Estimates for ideal, clean interfaces

Crystal & Functional & Remark & Work of separation [J/m^2] \\
\hline
film of Nb$_3$Al$_2$C(110) (P4$_1$32) on Gd$_2$Sn$_2$O$_7$(110) (Fd$\bar{3}$m) & ML-predicted r2SCAN+rVV10 & this method failed a lab check: work of separation & 2.22 \\
film of Pd$_4$S(110) (P$\bar{4}$2$_1$c) on TiSi$_2$(010) (Cmcm) & ML-predicted r2SCAN+rVV10 & - & 4.4 \\
film of Ir$_2$Si(001) (Pnma) on Cs$_2$S$_3$(110) (Cmc2$_1$) & ML-predicted r2SCAN+rVV10 & this method failed a lab check: work of separation & 0.86 \\
film of Li(100) (Im$\bar{3}$m) on Fe$_2$B(101) (I4/mcm) & ML-predicted r2SCAN+rVV10 & - & 2.42 \\
film of HfB$_2$(10$\bar{1}$1) (P6/mmm) on Si$_3$N$_4$(10$\bar{1}$0) (P31c) & ML-predicted r2SCAN+rVV10 & this method failed a lab check: work of separation & 2.46 \\
film of HfGe$_2$(010) (Cmcm) on CaO$_2$H$_2$(0001) (P$\bar{3}$m1) & ML-predicted r2SCAN+rVV10 & this method failed a lab check: work of separation & 0.45 \\
film of V$_3$Sb(100) (Pm$\bar{3}$n) on ZrN(100) (Fm$\bar{3}$m) & ML-predicted r2SCAN+rVV10 & - & 2.86 \\
Pm-3m HoTl(100) on F-43m VFeSb(100) & ML-predicted r2SCAN+rVV10 & this method failed a lab check: work of separation & 3.15 \\
film of Os(10$\bar{1}$1) (P6$_3$/mmc) on MgGeO$_3$(110) (C2/c) & ML-predicted r2SCAN+rVV10 & this method failed a lab check: work of separation & 1.39 \\
film of In(101) (I4/mmm) on BaSiO$_3$(001) (P2$_1$2$_1$2$_1$) & ML-predicted r2SCAN+rVV10 & this method failed a lab check: work of separation & 0.56 \\
film of NbGa$_3$(101) (I4/mmm) on Ni$_3$Ge(100) (Pm$\bar{3}$m) & ML-predicted r2SCAN+rVV10 & - & 4.21 \\
film of Pt$_2$Si(101) (I4/mmm) on Ti$_3$InN(111) (Pm$\bar{3}$m) & ML-predicted r2SCAN+rVV10 & - & 3.68 \\
film of PdF$_4$(100) (Fdd2) on Ca$_3$BN$_3$(110) (P4/mmm) & ML-predicted r2SCAN+rVV10 & - & 4.92 \\
film of YbIn(111) (Pm$\bar{3}$m) on InTe(111) (Fm$\bar{3}$m) & ML-predicted r2SCAN+rVV10 & - & 1.48 \\
P-6m2 ZrTe(11-20) on I41md TaP(103) & ML-predicted r2SCAN+rVV10 & - & 1.89 \\
film of ThRh$_3$(110) (Pm$\bar{3}$m) on LaInO$_3$(001) (Pnma) & ML-predicted r2SCAN+rVV10 & this method failed a lab check: work of separation & 2.59 \\
film of Th(111) (Fm$\bar{3}$m) on PtGe(101) (Pnma) & ML-predicted r2SCAN+rVV10 & - & 3.21 \\
film of Ti$_3$Al(10$\bar{1}$0) (P6$_3$/mmc) on TaAs(001) (I4$_1$md) & ML-predicted r2SCAN+rVV10 & - & 4.61 \\
Pb(111) on tugarinovite-type MoO$_2$(010) & ML-predicted r2SCAN+rVV10 & this method has passed no lab check, and failed one on pairs that react & 0.51 \\
Ca(001) on rock salt-type SrO(001) & ML-predicted r2SCAN+rVV10 & this method failed a lab check: a work of adhesion's change between two substrates & 0.6 \\
I-42d CuInS2(101) on I41/amd NbBO4(100) & ML-predicted r2SCAN+rVV10 & - & 0.41 \\
film of Hf$_2$Si(211) (I4/mcm) on PtTe$_2$(0001) (P$\bar{3}$m1) & ML-predicted r2SCAN+rVV10 & - & 1.66 \\
film of Bi$_3$Se$_4$(0001) (R$\bar{3}$m) on TiC(100) (Fm$\bar{3}$m) & ML-predicted r2SCAN+rVV10 & - & 0.38 \\
film of PbTe(111) (Fm$\bar{3}$m) on BaSnO$_3$(110) (Pm$\bar{3}$m) & ML-predicted r2SCAN+rVV10 & - & 0.49 \\